ML estimates for possibly hypothetical materials.

[ML-r2SCAN] Fr2CsScF6 (francium cesium scandium fluoride) [Fm-3m, No. 225]: effective mass of electrons = 0.4 m_e
[ML-r2SCAN] La2Sc2GeO8 [Ibam]: effective mass of electrons = 1.0 m_e
[ML-r2SCAN] Ba2Ca8Nb7F48 [C2/m]: effective mass of electrons = 21 m_e
[ML-r²SCAN+rVV10] Se13H4O2S5 [P-1, No. 2]: effective mass of electrons = 1.8 m_e
[ML-r²SCAN+rVV10] Cs2MnS2 [Ibam]: effective mass of electrons = 0.5 m_e
[ML-r²SCAN+rVV10] FrPd2S3 (francium palladium sulfide) [R-3m, No. 166]: effective mass of electrons = 0.5 m_e
[ML-r²SCAN+rVV10] BaCd3Hg2SeS5 [P-1, No. 2]: effective mass of electrons = 0.23 m_e
[ML-r2SCAN] Y3Ga5SnO14 (yttrium gallium tin oxide) [P321, No. 150]: effective mass of electrons = 0.4 m_e
[ML-r2SCAN] zirconium nitride bromide [P4/nmm, No. 129]: effective mass of electrons = 0.6 m_e
[ML-r2SCAN] SiNiPS5 [P4_122, No. 91]: effective mass of electrons = 5 m_e
[ML-r²SCAN+rVV10] C14H20N2O [P-1, No. 2]: effective mass of electrons = 6 m_e
[ML-r2SCAN] Rb3K(BF4)4 [P-4m2, No. 115]: effective mass of electrons = 0.7 m_e
[ML-r2SCAN] Si8C3F22 [C2]: effective mass of electrons = 1.2 m_e
[ML-r²SCAN+rVV10] Rb3Mg2US6 (rubidium magnesium uranium sulfide) [C2/m, No. 12]: effective mass of electrons = 7 m_e
[ML-r²SCAN+rVV10] Rb2La2Hg2Te3Se3 [Cmcm]: effective mass of electrons = 0.3 m_e
[ML-r²SCAN+rVV10] C11H16Cl2N2OPdS [P-1, No. 2]: effective mass of electrons = 10 m_e
[ML-r²SCAN+rVV10] TlScSe2 (thallium scandium selenide) [R-3m, No. 166]: effective mass of electrons = 1.0 m_e
[ML-r²SCAN+U+rVV10] YRhBr6 (yttrium rhodium bromide) [C2, No. 5]: effective mass of electrons = 2.1 m_e
[ML-r²SCAN+U+rVV10] AgKMnI4 (silver potassium manganese iodide) [P2_1/m, No. 11]: effective mass of electrons = 0.5 m_e
[ML-HSE06 with spin-orbit coupling where it matters, over all directions] GaAlS2 (gallium aluminum sulfide) [R3m, No. 160]: effective mass of electrons = 0.5 m_e
[ML-r²SCAN+rVV10] K2SrCa2Al4F20 [C222_1, No. 20]: effective mass of electrons = 0.6 m_e
[ML-HSE06 with spin-orbit coupling where it matters, over all directions] Mg3In3As2PSe3 [Cm, No. 8], carriers: electrons: effective mass of electrons = 0.15 m_e
[ML-r²SCAN+rVV10] P20H20Cl4I2N4 [P-1, No. 2]: effective mass of electrons = 3 m_e
[ML-r²SCAN+U] LiMn15Cr2Fe7O32 [R3m, No. 160]: effective mass of electrons = 3 m_e